ML estimates for known or invented materials (not simulated directly)

With ML-HSEsol, we obtain for LuMnHgAuS4 (space group P2/m) a static dielectric constant of 11.5.
With ML-r2SCAN+U, with HSE06's ε∞, we obtain for Y3InO6 (space group Ia-3, #206) a static dielectric constant of 12.1.
Calculations on La2Mg2Nb2P2O7 (space group P1) with ML-DFT (r2SCAN) yield a static dielectric constant of 25.7.
Calculations on Ca2GeSb4IrO13 (space group P312, #149) with ML-r2SCAN and HSE06 yield a static dielectric constant of 14.4.
Calculations on Na4SiO4 (space group P21212) with ML-DFT (r2SCAN) yield a static dielectric constant of 5.94.
Calculations on C14H18ClN3O4 (space group P-1, #2) with ML-DFT (r2SCAN) yield a static dielectric constant of 4.24.
Calculations on KBiS2 (space group R-3m) with ML-r2SCAN and r2SCAN+rVV10 yield a static dielectric constant of 43.8.
Calculations on Rb3V2F9 (space group P63/mmc, #194) with ML-r2SCAN+U+rVV10 and HSE06 yield a static dielectric constant of 6.23.